Output of a DFT surrogate for real and hypothetical materials.

When Y3BiO6 (Pca21) is calculated with ML-DFT-r2SCAN, the B_0 is 119 GPa. When the single-layer InSe/NbN (100) interface is calculated with ML-r2SCAN+rVV10, the unrelaxed W_sep is 1.52 J/m². We ran ML-DFT-r2SCAN on amorphous SiO2/HfO2 with an oxide layer of 75% Ti and 25% P (remark: a learned potential made the glass; this method failed a lab check; the HfO2 is largely crystalline) and found that its ΔV_th is -0.207 V. When ZrGa2 on BAs (001) is calculated with ML-r2SCAN with HSE06 band edges (remark: this method failed a lab check), the n-type Schottky barrier is 1.09 eV.